compound	theory	remark	work of separation W_sep [J/m²]
trigonal BaMg₂As₂(101̄1)/trigonal ZrS₂(0001)	ML-r²SCAN+rVV10	this method failed a lab check	0.5
R-3m Ti5Al2C3(0001) on Im-3m Cr(110)	ML-r²SCAN+rVV10	this method failed a lab check	4.7
tetragonal SnO₂(100)/trigonal PbSb₂O₆(101̄2)	ML-r²SCAN+rVV10	this method failed a lab check	1.2
cubic La(111)/orthorhombic Sb₂Se₃(100)	ML-r²SCAN+rVV10	this method failed a lab check	2.8
orthorhombic PdSe₂(001)/cubic Si(100), lattice match 3	ML-r²SCAN+rVV10	this method failed a lab check	1.3
P6/mmm SrAg5(10-10) on Pm-3m CsPbBr3(100)	ML-r²SCAN+rVV10	this method failed a lab check	0.9
tetragonal MoSi₂(101)/monoclinic BaO₂H₂(001)	ML-r²SCAN+rVV10	this method failed a lab check	0.8
hexagonal Ta₃AlC₂(0001)/rhombohedral LiRhO₂(101̄4), lattice match 3	ML-r²SCAN+rVV10	this method failed a lab check	4.2
tetragonal AlInP₂(100) [zincblende (110)]/TiSi₂(001) [Fddd]	ML-r²SCAN+rVV10	this method failed a lab check	1.7
cubic CsPbF₃(100)/tetragonal Na₂HgO₂(001)	ML-r²SCAN+rVV10	this method failed a lab check	0.5
hexagonal Zr₅Si₃(101̄0)/cubic BeTe(110)	ML-r²SCAN+rVV10	this method failed a lab check	1.9
cubic Na(100)/hexagonal SrCuAs(112̄0), lattice match 2	ML-r²SCAN+rVV10	this method failed a lab check	0.8